Surrogate-model predictions

ML-estimated r2SCAN+rVV10 gives P-6m2 MoP(10-11) on Pnma BaCu2Se2(001) (remark: this method failed a lab check: work of separation) a work of separation of 2.2 J/m2.
ML-estimated r2SCAN+rVV10 predicts that NdPt2(100) (Fd-3m)/SrPd2(100) (Fd-3m) has a work of separation of 3.4 J/m2.
ML-estimated r2SCAN+rVV10 gives Pm-3m HoRh(110) on Pm-3m CsAu(110) (remark: this method failed a lab check: work of separation) a work of separation of 1.12 J/m2.
ML-estimated r2SCAN+rVV10 predicts that Ca2ZnN2(001) (I4/mmm)/HfZrO4(001) (P2_1) [ferroelectric hafnia (100)] has a work of separation of 1.51 J/m2.
ML-estimated r2SCAN+rVV10 predicts that PtF4(100) (Fdd2)/LaGaO3(110) (Pnma) has a work of separation of 2.37 J/m2.
ML-estimated r2SCAN+rVV10 gives Mo(111) (Im-3m)/Nb2B3(111) (Cmcm) a work of separation of 4.01 J/m2.
ML-estimated r2SCAN+rVV10 predicts that Ta-ended tungsten carbide-type TaN(10−12) covered by Ce(001) (remark: this method has passed no lab check, and failed one on pairs that react) has a work of separation of 3.09 J/m2.
ML-estimated r2SCAN+rVV10 predicts that Fm-3m ZrO2(111) on R-3 CrBr3(0001) has a work of separation of 0.33 J/m2.
ML-estimated r2SCAN+rVV10 predicts that Pbcn V2C(010) on P-31m Li2ZrF6(10-10) (remark: this method failed a lab check: work of separation) has a work of separation of 1.34 J/m2.
ML-estimated r2SCAN+rVV10 gives Ni3Se2(10-11) (R32)/RbDyO2(0001) (R-3m) (remark: this method failed a lab check: work of separation) a work of separation of 0.33 J/m2.
ML-estimated r2SCAN+rVV10 predicts that P4/mmm FePt(101) on Pnma MoGe2(100) has a work of separation of 2.9 J/m2.
ML-estimated r2SCAN+rVV10 gives LaRh(001) (Cmcm)/Ba3As2O8(01-12) (R-3m) (remark: this method failed a lab check: work of separation) a work of separation of 1.3 J/m2.
ML-estimated r2SCAN+rVV10 gives Fdd2 Au2O3(010) on Cc Ga2Se3(010) a work of separation of 2.13 J/m2.
ML-estimated r2SCAN+rVV10 gives SrTl(100) (Pm-3m)/CaHCl(001) (P4/nmm) (remark: this method failed a lab check: work of separation) a work of separation of 0.27 J/m2.
ML-estimated r2SCAN+rVV10 predicts that Pt2Ge3(100) (Pnma)/MgGeP2(110) (I-42d) (remark: this method failed a lab check: work of separation) has a work of separation of 1.69 J/m2.
ML-estimated r2SCAN+rVV10 predicts that B-ended YB2(0001) covered by V(110) (remark: this method has passed no lab check, and failed one on pairs that react) has a work of separation of 7.02 J/m2.
ML-estimated r2SCAN+rVV10 gives Mo2B(211) (I4/mcm)/Fe(100) (Im-3m) a work of separation of 4.5 J/m2.
ML-estimated r2SCAN+rVV10 predicts that P4/mbm Nb3B2(100) on Imm2 Cu2GeTe3(010) has a work of separation of 3.02 J/m2.
ML-estimated r2SCAN+rVV10 gives Cu(110) (Fm-3m)/HfMo2(110) (Fd-3m) a work of separation of 3.85 J/m2.
ML-estimated r2SCAN+rVV10 predicts that AlB2(10-11) (P6/mmm)/Nd(0001) (P6_3/mmc) has a work of separation of 2.81 J/m2.
ML-estimated r2SCAN+rVV10 gives Ti5Te4(100) (I4/m)/Ti3AlC(110) (Pm-3m) a work of separation of 1.99 J/m2.
ML-estimated r2SCAN+rVV10 gives Ti2GaN(10-10) (P6_3/mmc)/LuNiSb(110) (F-43m) (remark: this method failed a lab check: work of separation) a work of separation of 1.58 J/m2.
ML-estimated r2SCAN+rVV10 predicts that YGe3(010) (Cmcm)/SiTe2(10-10) (P-3m1) has a work of separation of 2.01 J/m2.
ML-estimated r2SCAN+rVV10 gives RbTmO2(0001) (R-3m)/SrS2(112) (I4/mcm) a work of separation of 0.4 J/m2.
ML-estimated r2SCAN+rVV10 gives Pm-3m ThTe(111) on Cmce CoGe2(110) a work of separation of 3.04 J/m2.
ML-estimated r2SCAN+rVV10 gives I4/m Hf5Te4(100) on Pm-3n Nb3Te(110) a work of separation of 2.6 J/m2.
ML-estimated r2SCAN+rVV10 gives FeRh(110) (Pm-3m)/VIr3(100) (Pm-3m) a work of separation of 5.26 J/m2.
ML-estimated r2SCAN+rVV10 gives GaS(0001) (P6_3/mmc)/LiO(0001) (P6_3/mmc) a work of separation of 0.37 J/m2.
ML-estimated r2SCAN+rVV10 predicts that TiAl(101) (P4/mmm)/AlAs(100) (F-43m) (remark: this method failed a lab check: work of separation) has a work of separation of 2.23 J/m2.
ML-estimated r2SCAN+rVV10 gives Cmcm NbB(111) on F-43m CdSe(110) (remark: this method failed a lab check: work of separation) a work of separation of 1.48 J/m2.
ML-estimated r2SCAN+rVV10 gives Fm-3m HoTe(100) on P4/mmm FePt(001) a work of separation of 2.46 J/m2.
ML-estimated r2SCAN+rVV10 gives VN(110) covered by CuPd(110) (remark: this method has passed no lab check, and failed one on pairs that react) a work of separation of 3.13 J/m2.